Compound	Space group	System	Functional	Remark	Result
Pr2CaO4	No. 2	-	ML-r²SCAN+U	-	energy of formation -3.5 eV/atom
LuZr4In2	P42/mnm	(310) surface	ML-r2SCAN meta-GGA	-	work function 3.8 eV
(001) Zr4PtGe surface	No. 124	-	ML-r2SCAN meta-GGA	-	work function 4.2 eV
P-6m2 WN (10-10)/I-4 Ni3P (110)	-	-	ML-r²SCAN+rVV10	this method failed a lab check	work of separation 1.9 J/m²
Ru (11-20) contact to PtTe2 monolayer	-	-	ML-r²SCAN+rVV10	-	unrelaxed work of separation 3.2 J/m²
RbSr7MgAl12SbO24	R3m	-	ML-r²SCANh	-	energy of formation -3.1 eV/atom
Ga2Ge2O7	No. 15	Sb(Ge) center	ML-r²SCAN with HSE06 band edges	further charges may be stable	transition level above valence band (+1/0) 3.6 eV
Fdd2 Au2O3 (100) on F-43m InP (111)A, fit 3	-	-	ML-r²SCAN+rVV10 with HSE06 band edges	-	valence offset (film less substrate) -0.8 eV
C10H10N4S	No. 25	-	ML-r2SCAN meta-GGA	-	shear modulus 4.6 GPa
Al–Hf–O–N glass (31.8 at.% Al, 9 at.% Hf, 46.2 at.% O and 13 at.% N)	-	-	ML-r2SCAN meta-GGA	a learned potential made the glass	static dielectric constant 12
KZrF5·H2O	No. 14	-	ML-r2SCAN meta-GGA	without LO-TO splitting	top optical phonon 3588 cm-1
Ga–Sn–O glass (27.3 at.% Ga, 10.6 at.% Sn and 62.1 at.% O)	-	-	ML-r2SCAN meta-GGA	a learned potential made the glass	static dielectric constant 13